Machine-learning estimates, not calculations

film of monoclinic TaAs2 (20-1) on orthorhombic Ag3PS4 (100) by estimated r2SCAN+rVV10 (remark: this method failed a lab check: work of separation) → work of separation (WoS) 0.91 J m-2
Cmcm VB(010) on Pnma TlF3(010) by estimated r2SCAN+rVV10 (remark: this method failed a lab check: work of separation) → work of separation (WoS) 5.43 J m-2
Cmcm SrSn(010) on I-42d SiO2(101) by estimated r2SCAN+rVV10 (remark: this method failed a lab check: work of separation) → work of separation (WoS) 1.94 J m-2
film of cubic Mo3Ge (100) on trigonal CaMg2N2 (10-11) by estimated r2SCAN+rVV10 (remark: this method failed a lab check: work of separation) → work of separation (WoS) 2.18 J m-2
I4/mmm TiAl3(101) on Fm-3m LiBr(100) by estimated r2SCAN+rVV10 (remark: this method failed a lab check: work of separation) → work of separation (WoS) 0.35 J m-2
film of cubic BaMoO3 (110) on perovskite CaSnO3 (100) by estimated r2SCAN+rVV10 (remark: this method failed a lab check: work of separation) → work of separation (WoS) 3.06 J m-2
WC-terminated W2C (110) (ζ-Fe2N structure)/In (101) interface by estimated r2SCAN+rVV10 (remark: this method has passed no lab check, and failed one on pairs that react) → interfacial cleavage energy 2.44 J m-2
P6/mmm YGa2(10-11) on Fm-3m Ac(110) by estimated r2SCAN+rVV10 → work of separation (WoS) 1.91 J m-2